Estimates for ideal, clean interfaces

Formula & Method & Work per unit area to separate the interface into two free surfaces [J m⁻²] \\
\hline
hexagonal Cr$_2$AlC(0001) with a cubic ErMg(110) overlayer & surrogate r2SCAN+rVV10 & 3.5 \\